| Crystal | Method | Band offset VBM(SnSe) − VBM(Sr2SnS4) [eV] |
|---|---|---|
| SnSe(111) [Cmcm] grown on orthorhombic Sr2SnS4(100), lattice match 2 | ML-r²SCAN+rVV10 with HSE06 band edges | 2.11 |